At the ML-hybrid DFT (HSE06) level, amorphous Mg41As33Sr26 oxide (remark: a learned potential made the glass) shows an estimated band gap including tail states of 4.7 eV.